Approximate values from a learned model for materials that may not exist:

- orthorhombic Sc5Al2Sb2(1 0 0) slab (Cmce): an ML model of the study of adsorption in HSE06 (starting from r2SCAN's structures) Ead of O using HSE06 -2.56 eV
- cubic FeBeSi2(1 1 1) slab (Fm-3m): an ML model of the study of adsorption in HSE06+D4 (starting from r2SCAN's structures) E_ads of OH (HSE06+D4) -0.99 eV
- orthorhombic Zr5CSb3(1 0 0) slab (Pnma): ML-r2SCAN r²SCAN ΔE_ads(N) -2.16 eV
- monoclinic BaRh2Cu2(1 0 0) slab (P2_1/m): ML-r2SCAN r²SCAN ΔE_ads(O) -0.71 eV
- rock-salt CeTe(1 0 0) slab: an ML model of the study of adsorption in HSE06 (starting from r2SCAN's structures) Ead of S using HSE06 -1.71 eV
- Ba2BiCoO5 (P4), (100) surface: ML-r2SCAN r²SCAN ΔE_ads(H) -1.07 eV
- Ca2HfIr2 (I4/mmm), (001) surface: ML-RPBE Ead of H using RPBE -0.44 eV
- hexagonal Ba2CuAu(10-10) slab (P6_3/mmc): ML-RPBE Ead of H using RPBE -0.27 eV
- Zr15Sc5Co4Sb6As2 (I4/mcm), (211) surface: ML-RPBE RPBE Ead(OH) -2.31 eV
- cubic Y4As3(1 1 1) slab (I-43d): ML-RPBE RPBE Ead(OH) -2.60 eV
- K2InGaSn4 (Cc), (021) surface: an ML model of the study of adsorption in HSE06+D4 (starting from r2SCAN+rVV10's structures) adsorption energy of oxygen from HSE06 with the D4 dispersion correction -0.25 eV
- Ta5Rh2Mo5 (C2/m), (20-1) surface: ML-RPBE Ead of O using RPBE -2.00 eV
- tetragonal Bi2O2Se(1 0 1) slab (I4/mmm): an ML model of the study of adsorption in HSE06+D4 (starting from r2SCAN+rVV10's structures) E_ads of CO (HSE06+D4) -0.41 eV
- TcBi2 (Pnnm), (110) surface: an ML model of the study of adsorption in HSE06 (starting from r2SCAN's structures) Ead of H using HSE06 -0.29 eV
- hexagonal V2BP(10-10) slab (P6_3/mmc): ML-RPBE Ead of O using RPBE -0.83 eV
- monoclinic Bi2(SeO3)2(SeO4) (C2/c), (1 1 0) facet: an ML model of the study of adsorption in HSE06 (starting from r2SCAN+rVV10's structures) HSE06 adsorption energy of HCOO 0.51 eV
- orthorhombic GaMo3(0 1 1) slab (Immm): an ML model of the study of adsorption in HSE06+D4 (starting from r2SCAN's structures) adsorption energy of hydrogen from HSE06 with the D4 dispersion correction -1.07 eV
- tetragonal TiGa(1 1 0) slab (P4/mmm): ML-RPBE Ead of O using RPBE -1.24 eV
- triclinic TlCrCoS4(1 0 -1) slab (P-1): an ML model of the study of adsorption in HSE06+D4 (starting from r2SCAN's structures) E_ads of H2O (HSE06+D4) -0.47 eV
- MgHfMo3O12 (Pna21), (010) surface: an ML model of the study of adsorption in HSE06 (starting from r2SCAN's structures) HSE06 adsorption energy of OH 1.60 eV
- orthorhombic TaZnGa2(0 1 0) slab (Cmmm): ML-RPBE RPBE Ead(CO) -0.92 eV
- OsSb2Se (P21/c), (11-3) surface: ML-RPBE Ead of O using RPBE 0.72 eV
- orthorhombic Ca5In2Sb6(1 1 1) slab (Pbam): ML-BEEF-vdW, on RPBE's structures BEEF-vdW adsorption energy of CO -0.45 eV
- hexagonal NbPdP(11-21) slab (P-62m): ML-BEEF-vdW, on RPBE's structures BEEF-vdW adsorption energy of CO -1.54 eV